Estimates for ideal, clean interfaces

NdZn(110) (Pm-3m) covered by YB2(11-20) (P6/mmm)
functional: estimated r²SCAN+rVV10
work of separation per unit area: 2.29 J m-2

AgScO2(0001) (R-3m) covered by Co2FeAl(110) (Fm-3m)
functional: estimated r²SCAN+rVV10
remark: this method failed a lab check: work of separation
work of separation per unit area: 1.98 J m-2